Estimates, from a fitted model

# ML-estimated fundamental band gap [eV]; ML-estimated bulk modulus [GPa]; ML-estimated thermal conductivity [W/(m K)]
MgIn<sub>2</sub>O<sub>2</sub>S<sub>2</sub> is 2.88 100 4.65
Nd0.2Zr0.8ClO0.43 is 0.73 62 2.10
Nd<sub>0.1</sub>Eu<sub>0.9</sub>H<sub>3</sub>O<sub>3</sub> is 3.79 66 3.12
Rb2TeBr4I2 is 1.67 15 0.444
Eu<sub>2</sub>AsI<sub>0.8</sub>Br<sub>0.2</sub> is 1.41 32 1.37
Cs<sub>2</sub>Zn<sub>6</sub>S<sub>7</sub> is 3.66 40 1.62
VLaTe<sub>0.2</sub>Se<sub>1.8</sub>O<sub>8</sub> is 2.79 57 1.33
Ho2ZrTe5 is 0.25 51 0.91
Rb<sub>3</sub>AlTe<sub>3</sub> is 2.78 14 0.61
ScCsSe<sub>2</sub> is 2.38 42 1.39
Br3La3O6W is 3.58 80 1.41
Cu<sub>1.6</sub>As<sub>0.4</sub>O is 1.69 74 1.53
Ag<sub>0.04</sub>Ba<sub>0.96</sub>BiCuS<sub>3</sub> is 1.26 43 0.490
O<sub>3</sub>Zn is 3.70 71 3.14
K3.8Na0.2MgSi2Se6 (C2) is 2.94 24 0.73
KAl2SbO5 is 4.29 51 2.38
CeNb<sub>0.3</sub>P<sub>0.7</sub>O<sub>4</sub> is 3.24 120 2.55
Cu0.05Ag0.95BiBaSe3 is 0.99 39 0.355
RbYCdSe3 is 2.53 28 1.09
KLu3O9Zn4 is 3.56 120 4.72
hexagonal CaSnSi3O9 (P-6c2, No. 188) is 6.16 130 3.52
AgP<sub>1.4</sub>O<sub>0.6</sub> is 1.44 56 1.11
InSb<sub>0.37</sub>P<sub>0.63</sub> is 0.67 60 7.6
Zn2GeS3.6O0.4 is 3.15 54 2.27
Ag<sub>3</sub>GeIn<sub>3</sub>Se<sub>8</sub> is 1.47 37 0.53
La<sub>4</sub>Si<sub>4</sub>Pt<sub>3</sub>O<sub>20</sub> is 2.98 140 3.75
Tm1.6Yb2.4Si2S3O7 is 3.06 120 2.99
Ag<sub>2</sub>Mo<sub>3</sub>Se<sub>3</sub>O<sub>16</sub> is 2.84 45 1.23
PbMo0.69W0.31O4 is 3.44 63 1.35
Ge<sub>2</sub>SiO<sub>3.6</sub>S<sub>0.4</sub> is 3.76 42 2.59
Eu3Bi3MoP6S26 is 1.59 28 1.03
Al<sub>0.07</sub>In<sub>0.93</sub>P is 1.53 70 16.4